Machine-learning estimates for materials that may not exist:

Ra8Sr4Ta6O27 (space group P-1) was studied in ML-r2SCAN with spin–orbit coupling, where its conduction spin splitting coefficient α equals 0.0000 eV Å.